Within ML-HSE06 + SOC, the In₀.₄₃₇₅Ga₀.₅₆₂₅As/In₀.₄₃₇₅Al₀.₅₆₂₅As₀.₄₃₇₅P₀.₅₆₂₅ heterojunction on a (001) GaAs substrate (remark: this method failed a lab check) is found to have an electron barrier from the first layer into the second of 0.55 eV. Within ML-HSE06 + SOC, the Cd₀.₁₂₅Mg₀.₈₇₅S/In₀.₁₂₅Al₀.₃₁₂₅Ga₀.₅₆₂₅As₀.₈₁₂₅P₀.₁₈₇₅ heterojunction on a (001) GaAs substrate (remark: this method failed a lab check) is found to have an electron barrier from the first layer into the second of -0.03 eV. a-In₂H₃ (1.983 g/cc) was studied in ML-r2SCAN+rVV10 (remark: a learned potential made the glass), where its Young's modulus equals 60 GPa. Within ML-r²SCAN, amorphous alumina with a crystalline Pt₃Mo metal gate (remark: a learned potential made the glass; this method failed a lab check) is found to have an effective work function of 5.20 eV.